These calculated values have been blurred a little, so none is exact

{"formula": "B3 AlAs", "case": "nearest-neighbor pair of a missing arsenic atom and a tellurium atom occupying an arsenic site", "xc": "approximate HSE06", "remark": "the host may rearrange around Te_As–v_As(-1); Te_As–v_As can rearrange into a lower defect", "transition level below conduction band (0/-1) [eV]": 0.35}